Estimates, from a fitted model

For each compound: ML-estimated hardness H [GPa]; ML-estimated Debye temperature [kelvins]; ML-estimated incompressibility [GPa]; ML-estimated Young's modulus [gigapascals]
C0.72F0.28Ta: 16, 430, 267, 358
Ti3C2B: 19, 902, 217, 412
magnesium selenide (MgSe2): 3.2, 300, 58, 78
Gd2Te5O13: 3.8, 286, 61, 81
Gd2.99Nd0.01Sc1.994Cr0.006Ga3O12: 12, 483, 162, 194
Rh0.978Fe0.0005Ru0.0255Pt0.006Ni0.006As: 7.3, 325, 172, 180
indium copper phosphide (InCuP): 4.0, 283, 78, 95
magnesium vanadium sulfide (MgVS): 4.1, 448, 89, 140